All results below come from a machine-learned surrogate that estimates what the named method would give; none is a calculation or measurement. Some random noise has been added.

For the Rh(111)/LiGaO2(010) (β-NaFeO2 structure) boundary decorated with an amount of Si equivalent to 2/3 ML (remark: not checked against measurements), the relaxed interfacial work of separation expected from ML-predicted r2SCAN is 1.10 J/m2.
Within the ML-predicted HSE06 approximation, the neutral-pair binding energy (positive when the pair is more stable than its separate neutral parts) for a single Ni atom replacing Zn directly beside substitutional Y on the Zn site in zinc-blende ZnTe takes the value 1.0 eV.
For Au(001)/ScB2(10-11) (aluminium diboride structure) with Cr at 0.62 monolayer coverage between film and substrate (remark: not checked against measurements), the work of adhesion (energy per area to part the interface into relaxed surfaces, leaving the impurity where the energy is lower) expected from ML-predicted r2SCAN is about 2.9 J/m².
In ML-predicted HSE06, the pair binding energy (energy of the isolated neutral defects minus that of the neutral pair) associated with the nearest-neighbour pair of Li substituting for Cu and F on the O sublattice in cuprite Cu2O is 1.07 eV.
Based on ML-predicted HSE06, the neutral-pair binding energy (positive when the pair is more stable than its separate neutral parts) for the Pt interstitial and an extra Zn atom between lattice sites in adjacent positions in the SiGe, ordered as zinc blende (the real alloy is random) lattice is estimated at 1.0 eV.
The entry for a film of Pb(001) on YF3(001) (β-YF3 structure) with Zr at 1/3 monolayer coverage at the interface (remark: this method failed a lab check: a work of adhesion's change between two substrates) records the ML-predicted r2SCAN+rVV10 separation energy per unit area (after relaxation, impurity kept on the side that minimizes the energy) as 0.9 J/m².
If ML-predicted HSE06 is used for interstitial Pt and Fe occupying one Ge site side by side in SiGe (F-43m), the resulting pair binding energy (energy of the isolated neutral defects minus that of the neutral pair) is about 2.02 eV.
Using ML-predicted HSE06, we find that the binding energy (drop in energy from two distant neutral defects to one neutral pair) for an extra Ti atom between lattice sites as a nearest neighbour of F on the As sublattice in GaAs is about 1.4 eV.
Within the ML-predicted r2SCAN approximation, the segregation energy (final minus initial energy as the dopant leaves the semiconductor interior for the best interface site) for interstitial N at the buried interface of ZrSi2 (C49)-covered SiGe(110) (remark: an idealized interface) takes the value -2.40 eV.
In the case of a substitutional Mg atom at an interface site in the Re/Si(111) stack (remark: an idealized interface), the bulk-to-interface transfer energy (dopant energy at the best interface site minus that in the semiconductor) from ML-predicted r2SCAN is -3.37 eV.
The ML-predicted r2SCAN+rVV10 result for the work of adhesion (energy per area to part the interface into relaxed surfaces, leaving the impurity where the energy is lower) of Ta2C(01-12) (anti-CdI2 structure) covered first with H at 3/4 monolayer coverage and then with Ru(0001) (remark: this method has passed no lab check, and failed one on pairs that react) is 2.78 J/m².
Based on ML-predicted r2SCAN, the interface segregation energy for Se occupying one Si site at the junction of VSi2 (CrSi2 type) and SiGe(001) (remark: an idealized interface) is estimated at -2.3 eV.
Entry for a vacancy decorated with two C and two Te on adjacent substitutional sites in germanium: ML-predicted HSE06 cluster binding energy (isolated neutral vacancy and dopants minus the neutral cluster) = about 5.6 eV.
For the amorphous Zr0.6Tm0.4O1.54N0.17/Si(001) heterointerface hosting a single Bi atom replacing Si (remark: an idealized interface; a learned potential made the glass), we find the ML-predicted r2SCAN solute segregation energy (energy with the dopant at its preferred interface site less that with it in the semiconductor) to be -1.5 eV.
The ML-predicted r2SCAN+rVV10 value of the separation energy per unit area (after relaxation, impurity kept on the side that minimizes the energy) for the Al3Sc(111)/CrB-type NbB(010) interface after the addition of C at a coverage of 1 ML (remark: this method has passed no lab check, and failed one on pairs that react) is 3.3 J/m².
For a system consisting of Nb at a site normally held by La in the first coordination shell of Ru on the La sublattice in La2O3 (P-3m1), the ML-predicted HSE06 binding energy (drop in energy from two distant neutral defects to one neutral pair) is 1.19 eV.
Checked the ML-predicted HSE06 binding energy (drop in energy from two distant neutral defects to one neutral pair) for a complex of the Ru interstitial and a substitutional Re atom at nearest-neighbour separation in Si and got 1.72 eV.
The ML-predicted HSE06 functional places the binding energy (separated minus paired, all defects neutral) for substitutional vanadium on the Ga site paired with the Mn-on-Ga substitution at nearest-neighbour distance in β-Ga2O3 at 0.3 eV.
